Approximate values: calculated results with some random noise added.

Within approximate DFT (r2SCAN), the metastable trap level E_t − E_v (0/-1) for Zr on La's site next to interstitial O in hexagonal La2O3 (P-3m1) comes to about 0.04 eV.
Turning to C on As's site next to Ga on As's site in zinc-blende GaAs (F-43m), the approximate hybrid DFT (HSE06) pair binding energy (neutral defects, > 0 is attractive) amounts to 0.67 eV.
As for Zn in place of Al or Ga at the interface of Al0.5Ga0.5As on GaAs(001) (0.78×10¹⁴ per cm²), the interface segregation energy with respect to a bulk-like site in GaAs with approximate DFT (r2SCAN) comes out at -0.09 eV.
The approximate hybrid DFT (HSE06) pair binding energy (Fermi level at the conduction band minimum, > 0 is attractive) for H_i-Sn_In in CuAu-I ordered In0.5Ga0.5As (P-4m2, ordered alloy structure) is 0.19 eV.
Approximate hybrid DFT (HSE06) pair binding energy (neutral defects, > 0 is attractive) for P_Te-As_Te in zinc blende CdTe (F-43m): 0.67 eV.
System: interstitial chromium diffusion in θ-Al2O3 (neutral, unpaired electrons: 4); functional: approximate DFT (r2SCAN); diffusion barrier in the (2 0 1) plane (upper limit): about 2.67 eV.
Within approximate r2SCAN (VASP, relaxed), the E_seg (bulk → site) for P_Ge on the film side of the a-Ti0.33(Si,Ge)0.67/Si0.5Ge0.5 contact (sample 4, site 4, neighbors: 2 Ti + 3 Ge + 1 Si) comes to about -0.56 eV.
According to approximate HSE06+SOC, the valence band offset of InAs0.4375P0.5625 with respect to In0.8125Al0.1875P for an InP0.5625As0.4375/Al0.1875In0.8125P heterostructure, (110) orientation, at the in-plane lattice constant of InP equals about 0.42 eV.
The approximate DFT (r2SCAN) result for the relative energy of the most stable configuration found at 3.23 Å separation (q = +2, closest pair set to zero) of V_N-Mg_Ga in wurtzite GaN is 0.01 eV.
Note on a Ni2Ga3 contact to GaAs(110) (remark: this method failed its lab check): Schottky barrier to the conduction band with approximate r2SCAN with HSE06 band edges is about 0.48 eV.
For a system consisting of Zr migration by the interstitial mechanism in SnO2 (P42/mnm, rutile, charge +4), the approximate DFT (r2SCAN) upper bound on the 3D migration barrier is 2.22 eV.
The change in n-type Schottky barrier height that approximate r2SCAN (VASP, relaxed) assigns to a-Ni0.50Si0.50/Si (contact sample 1, dopant: B_Si, plane 2, site 1, NN: 4 Si) is 0.15 eV.
Approximate DFT (r2SCAN) E_form(vacancy) for V_Ir-mediated Al_Ir diffusion in fcc Ir: 1.15 eV.
Approximate r2SCAN+rVV10 predicts the rigid work of separation for Pd(100)/single-layer InSe to be 1.28 J/m^2.
For reference, the approximate DFT (r2SCAN) unrelaxed work of adhesion for crystalline W3AlN4 in contact with Al2O3 (remark: a learned potential made the glass) is 1.81 J/m^2.
The entry for V_Zn-Al_Zn in zinc blende ZnSe records the approximate hybrid DFT (HSE06) trap depth E_c − E_t (0/-1) as about 2.3 eV.
Here the interface segregation energy with respect to a bulk-like site in Al0.25Ga0.75N for the Al0.25Ga0.75N/GaN(0001) heterostructure with an interfacial N atom replaced by P (sheet concentration of 0.71×10¹⁴ atoms/cm²) is given by approximate DFT (r2SCAN) as about -0.29 eV.
